At the ML-r2SCAN+U level, NiFe2F8 (C2) shows a bulk modulus of 82 GPa.
According to ML-DFT-r2SCAN, the (0 2 1) surface of FeY2O2(AsO4) (C2/c) has a surface energy of 0.76 J/m2.
According to ML-DFT-r2SCAN, a (1 0 2)-oriented La4Sn2N surface (I4/mmm) has an adsorption energy of Cl by r2SCAN of -3.36 eV.
According to ML-r2SCAN+rVV10, cubic InAs (100) with a cubic Ni (100) overlayer (remark: this method failed a lab check) has a work of separation of 3.12 J/m².
According to ML-DFT-PBEsol, a (10-10)-oriented MgCr2C surface (P63/mmc) has a work function of 3.92 eV.
At the ML-DFT-r2SCAN level, a (0 1 -1)-oriented Y4PdO7 surface (P-1) shows an ionization potential of 5.22 eV.
According to ML-r2SCAN, quasi-harmonic to first order, Mn13Ge2 (C2/m) has a mean linear thermal expansion at 300 K by r2SCAN of 17.0 10⁻⁶/K.
At the ML-r2SCAN+rVV10 with HSE06 band edges level, Pb(111) on ThO2(111) (fluorite structure) shows an electron barrier of 2.51 eV.